Estimated by a model fitted to DFT

With ML-estimated HSE06 hybrid DFT, we obtain for a pair made of substitutional Lu on the Hf site and substitutional Si on the O site (Lu_Hf–Si_O) in monoclinic HfO2 (remark: shallow levels aren't counted) a transition level above valence band (-1/-2) of 3.66 eV.